crystal	symmetry	theory	remark	result
Li4NCl	R-3m	ML-HSE	-	predicted bandgap 2.81 eV
Ba0.5Sr0.5Zr0.25Sn0.75O3–KNbO3 heterointerface grown on SrTiO3(001)	-	an ML model of a dielectric-dependent hybrid + SOC	this method failed a lab check	CBO (KNbO3 − Ba0.5Sr0.5Zr0.25Sn0.75O3) -2.10 eV